However they are worded, all statements below give machine-learned estimates of the named method's results, not calculations or measurements. Some random noise has been added.

Here the dopant segregation energy for a substitutional indium atom at the Be/Si(110) interface (remark: an idealized interface) is given by ML-estimated DFT-r2SCAN as -1.5 eV.
The ML-estimated DFT-HSE06 result for the E_bind (positive means attraction) for neutral defects of the C–Co complex (Cᵢ–Co_Si) in zinc-blende Si₀.₅Ge₀.₅ (F4̄3m, cubic, modeled as an ordered alloy) is about 1.7 eV.
For the film-substrate work of separation (including relaxation, with the impurity remaining on the surface where it is more stable) of the Mo(110)/tetragonal zirconia-type HfO2(101) junction incorporating 3.0 atoms/nm² of hydrogen (remark: not checked against measurements), ML-estimated DFT-r2SCAN yields about 1.1 J/m2.
When Ni on Si's site next to interstitial Cu in 4H-SiC (P63mc) is treated with ML-estimated DFT-HSE06, the binding energy (neutral pair from neutral constituents, positive if bound) is 3.5 eV.
